Surrogate-model predictions

Q: What does ML-estimated r²SCAN+rVV10 give for Fm-3m Co(111) on Cmcm Ta3N5(001) (remark: this method failed a lab check: work of separation)?
A: The interfacial work of separation is 2.24 J/m^2.